Output of a DFT surrogate (not first-principles results)

According to ML-r²SCAN+rVV10, from the Fermi surface, Y2Sc3Ge3Te10 (R3m) has an average plasma frequency of 1.59 eV.
At the ML-DFT-r2SCAN level, La3YAsI (P1) shows a free-carrier plasma frequency of 1.54 eV.
According to ML-DFT-r2SCAN, La3Pt2Se2 (P63mc) has a free-carrier plasma frequency of 1.77 eV.
According to ML-DFT-r2SCAN, Mg3CoRe3Pb2 (P-62m) has a free-carrier plasma frequency of 2.98 eV.
According to ML-DFT-r2SCAN, Ca2In3Sn (Pmm2) has a free-carrier plasma frequency of 4.54 eV.
At the ML-DFT-r2SCAN level, Mo3Co2Si2 (Pbcm) shows a free-carrier plasma frequency of 1.94 eV.
According to ML-DFT-r2SCAN, ScRuSi2 (Pnma) has a free-carrier plasma frequency of 2.66 eV.
According to ML-DFT-r2SCAN, PtInAl (Pnma) has a free-carrier plasma frequency of 6.21 eV.
At the ML-DFT-r2SCAN level, Ta2Ga3 (C2/m) shows a free-carrier plasma frequency of 3.97 eV.
According to ML-DFT-r2SCAN, Pd5Cu6Au (Cmmm) has a free-carrier plasma frequency of 5.82 eV.
According to ML-DFT-r2SCAN, Nb2IrPt5 (P-3m1) has a free-carrier plasma frequency of 3.57 eV.
According to ML-DFT-r2SCAN, Sr5Pd2Pt5 (C2/m) has a free-carrier plasma frequency of 2.69 eV.